Rough figures, taken from calculations and perturbed at random.

For a P-for-Si substitution paired with an interstitial H atom in HfSiO₄ (I4₁/amd, no. 141), we find the approximate HSE06 metastable (+/2+) CTL below the CBM to be 1.51 eV.
The approximate HSE06 data give the metastable (5-/4-) CTL below the CBM for W on Hf's site next to a vacancy of Zr in HfZrO4 (Pc, an ordered alloy) (remark: a level of W_Hf–v_Zr may be missing) as -0.04 eV.
Evaluating the metastable (3-/2-) CTL below the CBM for Ga on Hf's site next to Ga on Hf's site in HfZrO4 (Pc, an ordered alloy) with approximate HSE06 gives 0.1 eV.
If approximate HSE06 is used for Ge on Al's site next to interstitial O in alpha-Al2O3 (R-3c), the resulting metastable (2-/-) CTL below the CBM is about 2.07 eV.
The approximate HSE06 functional places the metastable (2-/-) CTL below the CBM for a F-for-O substitution paired with a Ge-for-La substitution in A-La₂O₃ (remark: the host may rearrange around F_O–Ge_La(-2)) at about 1.28 eV.
The metastable (0/+) CTL below the CBM for Ge on Al's site in wurtzite AlN (P63mc), according to approximate HSE06, is 0.67 eV.
In approximate HSE06, the metastable (0/+) CTL below the CBM associated with a C-on-Si antisite defect paired with a P-for-Si substitution in 4H-SiC is about 0.21 eV.
We report the approximate HSE06 metastable (0/+) CTL below the CBM for Bi at a substitutional site paired with P at a substitutional site in Ge as 0.4 eV.
[approximate HSE06] The metastable (3+/4+) CTL below the CBM for C on O's site next to Sn on In's site in bixbyite In2O3 (Ia-3) is 0.0 eV.
Property: metastable (3-/2-) CTL below the CBM; system: F on O's site next to F on O's site in HfSiO4 (I41/amd) (remark: the host may rearrange around F_O–F_O(-2)); approximate HSE06 value: 0.03 eV.
Note on an Al-for-Hf substitution paired with a Lu-for-Hf substitution in monoclinic HfO₂ (P2₁/c, no. 14): metastable (2-/-) CTL below the CBM with approximate HSE06 is 4.24 eV.
Entry for P on Si's site in beta-Si3N4 (P63/m) (remark: some electrons of P_Si(-3) may be the host's own): approximate HSE06 metastable (3-/2-) CTL below the CBM = 1.13 eV.
We report the approximate HSE06 metastable (0/+) CTL below the CBM for a F-for-O substitution paired with an interstitial H atom in cubic Sc₂O₃ as 3.96 eV.
